All results below come from a machine-learned surrogate that estimates what the named method would give; none is a calculation or measurement. Some random noise has been added.

System: a defect pair of an antimony-for-germanium substitution and a bromine-for-silicon substitution (Sb_Ge–Br_Si) in zinc blende SiGe (an ordered alloy); functional: estimated HSE; binding energy (positive if they attract) (between neutral defects): 1.22 eV.
Checked the estimated HSE binding energy for the nearest-neighbour configuration of selenium at a site normally held by Mo and carbon on the Te sublattice in MoTe2 monolayer (remark: all defects neutral) and got about 0.1 eV.
What does estimated r²SCAN give for the dopant segregation energy of the sodium interstitial at the interface of ScSb (relaxed from COD 1527139) on Ge (001) (remark: an idealized interface)? -1.06 eV.
In estimated HSE, the binding energy of the complex (positive = bound) for neutral defects associated with the Se_O–Ta_i center in corundum (aluminium oxide) is 0.09 eV.
Result for B on Ga's site next to interstitial Sc in zinc-blende GaP (F-43m), estimated HSE level, binding energy of the complex for neutral pair from neutral constituents (isolated defects minus complex): 0.5 eV.
Property: binding energy Eb (neutral pair from neutral constituents, isolated defects minus complex); system: a defect pair of gold on the silicon site and bromine on the nitrogen site (Au(Si)–Br(N)) in β-trisilicon tetranitride (No. 176); estimated HSE value: 7.20 eV.
For a system consisting of a bromine–platinum defect pair (Br_Si–Pt_i) in diamond cubic Si (No. 227), the estimated HSE binding energy (positive if they attract) (between neutral defects) is 2.13 eV.
